Estimates, from a fitted model

# ML-estimated bandgap [electronvolts]; ML-estimated volume modulus [gigapascals]
Zn2CdSe3 2.25 60
BiOBr0.55I0.45 1.86 41.1
K2Na2B10O17 5.15 34.5
Pb0.9Sr0.1Se 0.43 51
Sb2AgH9C6N 1.85 11.9
CdI 2.48 20.0
MnVCuS4 0.77 67
Na6Cu(TeO5)2 2.63 70
Sm3SiO6Cl 5.54 116
GdAgZnAs1.94Sb0.06 0.51 67
Zn0.13Fe0.87S 1.14 71
AuAlGeSe4 1.85 43.3
AlAg5Se4 [P2_1/m] 1.25 48.4
CdH2 3.41 28.4
Ga0.6Sb1.4Se0.006 0.49 45.3
Zn5.25Co0.75PS5Cl 2.25 61